Properties predicted by machine learning for known or invented materials (not simulated directly).

We ran ML-r²SCAN on SrTe<sub>7</sub>As<sub>3</sub>Pt<sub>14</sub> (R3m) and found that its estimated bandgap energy is 0.00 eV.
When amorphous Si39Te27Sn21S13 is calculated with ML-r²SCAN+rVV10 (remark: a learned potential made the glass), the formation energy relative to the pure elements is -0.07 eV per atom.
When La<sub>2</sub>AcPuO<sub>8</sub> (P-1) is calculated with ML-HSE (remark: without LO-TO splitting), the highest optical phonon frequency at Γ is 733 cm⁻¹.
When Sm<sub>3</sub>ScSBr<sub>10</sub> (Cmcm) is calculated with ML-r²SCAN+rVV10, the conduction-band effective mass is 4.5 m_e.